In0.625Al0.375As0.375Sb0.625/In0.1875Ga0.8125Sb on GaSb(001) was studied in ML-HSE06 + SOC (remark: this method failed a lab check), where its valence-band edge of In0.625Al0.375As0.375Sb0.625 above that of In0.1875Ga0.8125Sb equals -0.32 eV.
a-Y2O3-Al2O3-B2O3 (molar ratio 46:33:21) was studied in ML-r2SCAN+rVV10 (remark: a learned potential made the glass), where its E_form equals -3.42 eV/atom.
Within ML-r2SCAN with HSE06 band edges, an YIn/indium phosphide (100) Schottky contact (remark: this method failed a lab check) is found to have a Schottky barrier height for electrons of 0.02 eV.
the (221) cubic Sr3Zn2O surface in P4132, #213 was studied in ML-RPBE, where its adsorption energy of atomic hydrogen at the GGA-RPBE level equals -0.62 eV.
amorphous Te73Cd27 oxide was studied in ML-r2SCAN+rVV10 (remark: a learned potential made the glass), where its mass per unit volume equals 5.77 g/cc.
Within ML-r²SCAN, Ti74Al21P5 amorphous alloy (at.%) (remark: a learned potential made the glass) is found to have an E_form of -0.22 eV/atom.
Within ML-r²SCAN, a trichromium silicide/cadmium telluride (001) Schottky contact is found to have an interfacial energy γ of 2.03 J m⁻².
Within ML-r2SCAN+rVV10, a-Ge32Te31S37 (at.%) (remark: a learned potential made the glass) is found to have a mass per unit volume of 4.10 g/cc.
a film of rhombohedral Bi2Te2Se (0001) on cubic indium antimonide (110), fit 3 was studied in ML-r2SCAN+rVV10 with HSE06 band edges, where its valence-band edge of Bi2Te2Se above that of InSb equals -0.76 eV.
cubic platinum (100) on top of cubic lanthanum aluminate (110), fit 2 was studied in ML-r2SCAN+rVV10 with HSE06 band edges (remark: this method failed a lab check), where its Schottky barrier height for electrons equals 1.96 eV.
monoclinic Ti2TaN2 in C2/c, #15 was studied in ML-PBEsol, where its B_0 equals 252 GPa.
Within ML-r2SCAN+rVV10, amorphous Si72P15Al13 oxide (remark: a learned potential made the glass) is found to have an E_form of -2.88 eV/atom.
monoclinic stannous tungstate in P21/m, #11 was studied in ML-r²SCAN, where its hole eff. mass equals 1.74 m₀.
a cubic gold (111)/hexagonal cadmium selenide (10-10) stack was studied in ML-r2SCAN+rVV10 (remark: this method failed a lab check), where its W_sep equals 0.91 J m⁻².
triclinic C12H19BO3 in P-1, #2 was studied in ML-r2SCAN+rVV10, where its shear modulus of elasticity equals 5.5 GPa.
the (001) monoclinic Cu2HgPTe2Se2 surface in C2, #5 (from the bulk band edges) was studied in ML-r2SCAN+rVV10, where its ionization potential (IP) equals 4.87 eV.